Bi2Nd4O9 (P1) by ML-r2SCAN meta-GGA -> electronic contribution to the dielectric constant 4.2
BBr3P4Se3 (P21/m) by ML-r2SCAN meta-GGA -> r2SCAN-calculated ε_inf 4.6